Output of a DFT surrogate for possibly hypothetical materials (not first-principles results):

When Rh₆AuSn (No. 12) is calculated with ML-r²SCAN, the imaginary part of the dielectric function at 633 nm is 30.
When Zr2TaRu (P4/mmm) is calculated with ML-r²SCAN, the imaginary part of the dielectric function at 633 nm is 23.
When Hf₃ZrBi₅ (No. 193) is calculated with ML-r2SCAN+rVV10, the imaginary part of the dielectric function at 633 nm is 26.
We ran ML-r²SCAN on BaYRh4 (F-43m) and found that its imaginary part of the dielectric function at 633 nm is 19.
When Ca2Hf3Zr2Sc (Cmcm) is calculated with ML-r²SCAN, the imaginary part of the dielectric function at 633 nm is 19.
When Se₂La₄Bi₃N₂ (No. 139) is calculated with ML-r2SCAN+rVV10, the imaginary part of the dielectric function at 633 nm is 5.
We ran ML-r²SCAN on TaNbV₄ (No. 65) and found that its imaginary part of the dielectric function at 633 nm is 24.
We ran ML-r²SCAN on Ca₈In₆Si₂B₃Pd (No. 11) and found that its imaginary part of the dielectric function at 633 nm is 18.